Estimates for ideal, clean interfaces

estimated r2SCAN+rVV10 gives cubic CdTe (110) covered by hexagonal LaZn<sub>5</sub> (10-10) (remark: this method failed a lab check: work of separation) a work of separation of 1.26 J/m².
estimated r2SCAN+rVV10 gives cubic Rb<sub>2</sub>PbCl<sub>6</sub> (111) covered by cubic CoSi<sub>2</sub> (111) (remark: this method failed a lab check: work of separation) a work of separation of 1.27 J/m².
estimated r2SCAN+rVV10 predicts that Fd-3m Bi2Ir2O7(111) on P-62m NaO(0001) (remark: this method failed a lab check: work of separation) has a work of separation of 1.09 J/m².
estimated r2SCAN+rVV10 gives cubic CeO<sub>2</sub> (111) covered by hexagonal ZrNi<sub>3</sub> (0001) (remark: this method failed a lab check: work of separation) a work of separation of 1.96 J/m².
estimated r2SCAN+rVV10 predicts that hexagonal GaS (0001) covered by monoclinic NbSb<sub>2</sub> (20-1) (remark: this method failed a lab check: work of separation) has a work of separation of 0.25 J/m².
estimated r2SCAN+rVV10 predicts that orthorhombic Na<sub>2</sub>S<sub>5</sub> (011) covered by fcc Pb (100) (remark: this method failed a lab check: work of separation) has a work of separation of 0.35 J/m².
estimated r2SCAN+rVV10 gives hexagonal MoS<sub>2</sub> (0001) covered by orthorhombic Nb<sub>2</sub>B<sub>3</sub> (010) (remark: this method failed a lab check: work of separation) a work of separation of 1.6 J/m².
estimated r2SCAN+rVV10 gives tetragonal CuAl<sub>2</sub> (110) covered by hexagonal YCu<sub>5</sub> (11-21) a work of separation of 2.88 J/m².
estimated r2SCAN+rVV10 predicts that hexagonal WC (10-10) covered by bcc Cs (100) has a work of separation of 1 J/m².
estimated r2SCAN+rVV10 gives hexagonal Ta<sub>3</sub>AlC<sub>2</sub> (0001) covered by fcc Rh (111) a work of separation of 6.19 J/m².
estimated r2SCAN+rVV10 predicts that I4/mcm Mo5Si3(110) on Im-3m Nb(100) has a work of separation of 5.05 J/m².
estimated r2SCAN+rVV10 gives rhombohedral PdCoO<sub>2</sub> (01-15) covered by cubic TaN (100) a work of separation of 3 J/m².
estimated r2SCAN+rVV10 predicts that rhombohedral CaPtF<sub>6</sub> (01-12) covered by orthorhombic Ca<sub>2</sub>SnO<sub>4</sub> (010) has a work of separation of 1.23 J/m².
estimated r2SCAN+rVV10 gives Cmc21 MoP2(010) on C2/m As2Te3(100) (remark: this method failed a lab check: work of separation) a work of separation of 0.36 J/m².
estimated r2SCAN+rVV10 gives a Cu<sub>3</sub>Au (111)/N-terminated MoN (11−20) stack (remark: this method has passed no lab check, and failed one on pairs that react) a work of separation of 1.69 J/m².
estimated r2SCAN+rVV10 predicts that marcasite-type CuSe<sub>2</sub> (101) covered by rhombohedral Ni<sub>3</sub>Se<sub>2</sub> (10-11) has a work of separation of 0.7 J/m².
estimated r2SCAN+rVV10 predicts that chalcopyrite MgGeP<sub>2</sub> (100) covered by tetragonal LuVO<sub>4</sub> (110) has a work of separation of 0.89 J/m².
estimated r2SCAN+rVV10 gives Pna21 ZnCl2(010) on P-3m1 Mg3Sb2(10-11) a work of separation of 0.73 J/m².
estimated r2SCAN+rVV10 predicts that P4/mmm PdHg(111) on Fm-3m SrTe(100) (remark: this method failed a lab check: work of separation) has a work of separation of 1.1 J/m².
estimated r2SCAN+rVV10 predicts that orthorhombic RuB<sub>2</sub> (100) covered by MAX-phase Ti<sub>2</sub>GaN (0001) has a work of separation of 4.92 J/m².
estimated r2SCAN+rVV10 gives P63/mmc Os(10-10) on P-3m1 Ni2In3(10-10) a work of separation of 4.42 J/m².
estimated r2SCAN+rVV10 predicts that an Y (0001)/ZrSi (111) stack (remark: this method has passed no lab check, and failed one on pairs that react) has a work of separation of 2.58 J/m².
estimated r2SCAN+rVV10 gives tetragonal SnF<sub>4</sub> (001) covered by tetragonal Ba<sub>3</sub>TiS<sub>5</sub> (001) a work of separation of 0.95 J/m².
estimated r2SCAN+rVV10 gives δ-Ni<sub>2</sub>Si (001) covered by cubic LaMg<sub>2</sub> (110) a work of separation of 3.47 J/m².